Machine-learning estimates, not calculations

[surrogate r2SCAN+rVV10] pyrochlore Bi2Ru2O7(111)/rhombohedral Bi2GeTe4(0001) (remark: this method failed a lab check: work of separation): work of separation (WoS) = 0.55 J/m²